A fitted model's guesses for real and hypothetical materials:

Ibam Ba2ZnAs2(010) on Cmc21 Si2N2O(010) by ML-r²SCAN+rVV10 (remark: this method failed a lab check) → work per unit area to separate the interface into two free surfaces 1.56 J m-2